crystal; space group; system; method; remark; result
Pt4Pd3In; I4/mmm; -; ML-r²SCAN; -; free-carrier plasma frequency 4.6 eV
CrC2O4F6; R-3m; -; ML-r2SCAN+rVV10; -; shear modulus μ 9 GPa
ordered ZnSe0.875S0.125; Cc; -; ML-r²SCAN; -; mean linear CTE at room temperature 8 ppm/K
Rb3OI; Pm-3m; I vacancy; ML-HSE06; further charges may be stable; transition level ε(0/−1) measured from the VBM 1.9 eV
β-Al0.75Ga1.25O3/β-Al0.25In0.25Ga1.5O3 on β-In0.25Ga1.75O3(−201); -; -; an ML model of a dielectric-dependent hybrid+SOC; this method failed a lab check; conduction band lineup (second layer measured from the first layer) -0.4 eV
Ba2BiInSe5; Cmc21; Pb on Bi's site; ML-r2SCAN+rVV10 with HSE06 band edges; further charges may be stable; transition level ε(+1/0) measured from the VBM 0.4 eV
PtSe2(0001) [P-3m1] on ScN(100) [Fm-3m]; -; -; ML-r2SCAN+rVV10; this method failed a lab check; work of separation 0.6 J/m^2
Fe(100)/monolayer MoSi2N4; -; -; ML-r2SCAN+rVV10; -; ideal work of separation (unrelaxed) 0.5 J/m^2
SiC; R3m; point defect C_i, in the growth that favours it most; ML-r2SCAN with HSE06 band edges; further charges may be stable; formation energy (EF = Eg/2) 6.2 eV
Nb3Zr/a-Al2O3 stack, interfacial oxygen 2 nm⁻²; -; -; ML-r²SCAN; a learned potential made the glass; work of separation W_sep without relaxation 2.9 J/m^2
Zr5Sn3Pt; P63/mcm; -; ML-PBEsol; -; formation energy -0.8 eV atom⁻¹
Mg(10-10)/monolayer HfSe2; -; -; ML-r2SCAN+rVV10; -; ideal work of separation (unrelaxed) 0.6 J/m^2
amorphous In60Sn25Mo15 oxide; -; -; ML-r2SCAN+rVV10; a learned potential made the glass; formation energy per atom (E_form) -1.9 eV atom⁻¹
HMgF3; R3c; (12-32) surface; ML-r²SCAN; -; γ_surf 0.8 J/m^2
interface of SiGe (Ge content 84.375%) with SiGe (Ge content 71.875%) on Ge(110); -; -; ML-HSE06+SOC; this method failed a lab check; conduction band lineup (second layer measured from the first layer) 0.0 eV
Fe50Co27Si13B10 glass; -; -; ML-r²SCAN; a learned potential made the glass; formation energy per atom (E_form) 0.0 eV atom⁻¹
Ag3POSe3; Cm; As on Se's site; ML-r2SCAN with HSE06 band edges; further charges may be stable; transition level ε(0/−1) measured from the VBM 0.5 eV
TiCu4GeO8; F-43m; -; ML-r2SCAN+U+rVV10; -; shear modulus μ 57 GPa
Cs3B6H12Se4Br; P6_3mc; -; ML-r²SCAN; -; shear modulus μ 7 GPa
ScIr/a-SiO2 stack; -; -; ML-r²SCAN; a learned potential made the glass; work of separation W_sep without relaxation 2.4 J/m^2
Pt2RuSc3; P-3m1; -; ML-r²SCAN; -; shear modulus μ 56 GPa
C8H14ClN3O4; P-1; -; ML-HSE06; -; estimated Eg 4.4 eV
amorphous Ta44Al36La15Ge5 oxide; -; -; ML-r2SCAN+rVV10; a learned potential made the glass; formation energy per atom (E_form) -3.2 eV atom⁻¹
La2Si3; Imm2; -; ML-r²SCAN; -; intrinsic resistivity at 300 K 60 uOhm cm
Ga13TlBe2PoTe21; C2; (101) surface; an ML model of the study of adsorption in HSE06+D4 (starting from r2SCAN+rVV10's structures); -; CO adsorption energy (HSE06+D4) -0.6 eV
Pt2IrCo2NbO12; P-31c; -; ML-r2SCAN+U; -; free-carrier plasma frequency 0.9 eV
Gd3Si5 contact on Ga2AsP(110); -; -; ML-r2SCAN with HSE06 band edges; "this method failed a lab check; 4f levels left out"; barrier height ΦBn 1.0 eV
Re(0001) on top of baryte-structured BaSO4(001); -; -; ML-r2SCAN+rVV10 with HSE06 band edges; -; barrier height ΦBn 3.8 eV
Sc2LuNdO6; Pmc2_1; point defect v_Lu; ML-DD-RSH-CAM; "further charges may be stable; 4f levels left out"; transition level ε(0/−1) measured from the VBM 2.0 eV
BL CdCl2 (SG #164); -; -; ML-r2SCAN+rVV10; this method failed a lab check; work of separation 0.18 J/m^2
interface of KTaO3 with YLuO3 on BaSnO3(001); -; -; an ML model of a dielectric-dependent hybrid+SOC; this method failed a lab check; conduction band lineup (second layer measured from the first layer) 2.9 eV
Mg8Ba3; Immm; (105) surface; an ML model of the study of adsorption in HSE06+D4 (starting from r2SCAN's structures); -; COOH adsorption energy (HSE06+D4) -2.1 eV